Estimated by a model fitted to DFT

formula & space group & system & theory & result \\
\hline
rutile GeO2 & - & interstitial Sb atoms in the +5 charge state & estimated HSE06 & migration enthalpy 1.92 eV \\
monoclinic HfO2 & - & H_i defect with substitutional Zr on the Hf site as its nearest neighbour & ML-predicted HSE06 & binding energy (positive if they attract) (Zr_Hf(0) + H_i(-1) → Zr_Hf–H_i(-1)) 0.11 eV \\
4H-SiC & P63mc & Cr interstitial paired with a H_i interstitial & surrogate HSE06 & binding energy for Cr_i(0) + H_i(-1) → Cr_i–H_i(-1) 0.86 eV \\
ZrO2 & P21/c & vacancy-mediated C_O (V_O partner) carrying total charge -2, monoclinic & estimated r2SCAN & migration barrier 2.93 eV \\
β-Si3N4 & - & one Ti atom in place of a host Si atom paired with Te on the N sublattice at nearest-neighbour distance & ML-estimated HSE06 & binding energy at E_F = the valence band's top 1.08 eV \\
α-quartz SiO2 & - & nearest-neighbor pair of Te substituting for O and Li substituting for Si & surrogate HSE06 & energy released by the reaction Li_Si(0) + Te_O(+1) → Li_Si–Te_O(+1) 7.77 eV \\
θ-Al2O3 & - & complex of a Te_O substitution and Y substituting for Al & ML-predicted HSE06 & complex binding energy for total charge +1 0.55 eV \\
InGaZnO4 & P2/m & complex of Cd replacing a Ga atom and Li substituting for Ga, an ordered alloy & ML-predicted HSE06 & binding energy (positive if they attract) (Cd_Ga(0) + Li_Ga(0) → Cd_Ga–Li_Ga(0)) 0.7 eV \\